Estimated by a model fitted to DFT

| compound | space group | case | method | remark | result |
|---|---|---|---|---|---|
| cuprite red copper oxide | - | La–Cl complex (La_Cu–Cl_O) | surrogate HSE06 hybrid DFT | shallow levels aren't counted | double donor level (2+/+) above Ev 0.04 eV |
| diamond cubic elemental silicon | Fd-3m, no. 227 | Mn–Na complex (Mn_i–Na_Si) | ML-HSE06 hybrid DFT | shallow levels aren't counted | double donor level (2+/+) above Ev 0.15 eV |
| sapphire (aluminum(III) oxide) | - | Be–Ni complex (Be_i–Ni_Al) | estimated HSE06 hybrid DFT | - | binding energy of the complex ((Ni_Al–Be_i) (q = 0) formed from Ni_Al (q = -1) + Be_i (q = +1), energy released on pairing) 2.42 eV |
| C | Fd-3m | Be on C's site next to interstitial Cu | ML-predicted HSE06 hybrid DFT | shallow levels aren't counted | donor level (+/0) above Ev 0.56 eV |